To the reader: each result here is what a machine-learned model estimates the named functional would give, not a calculation or measurement. Some random noise has been added.

Here the work of separation (relaxed separated slabs minus the joined interface, per unit area, with the impurity on its preferred side) for an interface holding 6.1 atoms of Mg per square nanometre between Ag(111) and rock salt-type TiN(001) (remark: this method has passed no lab check, and failed one on pairs that react) is given by ML-r2SCAN+rVV10 as 1.6 J/m2.
Based on ML-r2SCAN, the interfacial dopant segregation energy for substitutional Te on the Ge site at the boundary between Ge(111) and a film of Sc (remark: an idealized interface) is estimated at about -4.0 eV.
We report the ML-HSE06 pairwise binding energy for a single Y atom replacing Si directly beside an interstitial Cu atom in SiGe, ordered as zinc blende (the real alloy is random) (remark: all defects neutral) as about 2.54 eV.
The work of separation for an interface holding N at 1.14 monolayer coverage between Bi(0001) and W-ended CuAl2-type W2B(001) (remark: this method has passed no lab check, and failed one on pairs that react), according to ML-r2SCAN+rVV10, is 1.2 J/m2.
The ML-HSE06 value of the defect-defect binding energy for a complex of the Hf_Si substitutional defect and the Sn_Si substitutional defect at nearest-neighbour separation in Si (remark: all defects neutral) is 0.9 eV.
For the attachment energy (one extra neutral interstitial joining a neutral cluster, positive if bound) of the defect in silicon made by adding one Sc atom in an interstitial position to a single Bi2V defect, ML-HSE06 yields about 1.8 eV.
In the ML-r2SCAN+rVV10 description of Li(110) in contact with B-ended aluminium diboride-type TiB2(0001) across an interface containing Mg at an areal density of 6.3 nm^-2 (remark: this method has passed no lab check, and failed one on pairs that react), the relaxed work of separation (cost per unit area of detaching the film, with the impurity on the more favourable face) is about 3.1 J/m2.
Question: For TiB2 on Si(111) with Mn at an interstitial site at the interface (remark: an idealized interface), what is the interfacial segregation energy (energy at the preferred interface site, taking the semiconductor interior as zero) in ML-r2SCAN? Answer: about -2.1 eV.
Modelling a complex of a single Ni atom replacing Si and an interstitial H atom at nearest-neighbour separation in silicon with ML-HSE06, one finds that the complex binding energy (sum of the two neutral formation energies minus that of the neutral pair) is 1.79 eV.
We report the ML-r2SCAN+rVV10 relaxed separation work for Ru(0001)/Zr-ended ZrB2(0001) (aluminium diboride structure) with 11.5 atoms/nm² of H between film and substrate (remark: this method has passed no lab check, and failed one on pairs that react) as about 2.86 J/m2.
According to ML-HSE06, the pair binding energy (energy of the isolated neutral defects minus that of the neutral pair) for Br at a site normally held by O directly beside N on the O sublattice in Hf0.5Zr0.5O2 in hafnia's polar orthorhombic form, with Hf and Zr in alternate (001) planes equals 3.78 eV.
For the Ag-on-Ge substitution and Mg on the Ge sublattice on neighbouring sites in SiGe, ordered as zinc blende (the real alloy is random), ML-HSE06 gives the neutral binding energy (referenced to the two isolated neutral defects, positive if pairing is favoured) as about 0.7 eV.
The ML-HSE06 result for the binding energy of the Ni_i defect and the Cl_O substitutional defect on neighbouring sites in GeO2 (P3121) (remark: all defects neutral) is -0.4 eV.
Estimated segregation energy (dopant energy at the best interface site minus that inside the semiconductor) for B on the Si sublattice at the interface of Si(001) with an overlayer of NbPtSi (remark: an idealized interface) (ML-r2SCAN): -0.2 eV.
For a system consisting of the dopant-decorated vacancy Ge2Sn2V in silicon (remark: all defects neutral), the ML-HSE06 overall binding energy is 2.6 eV.
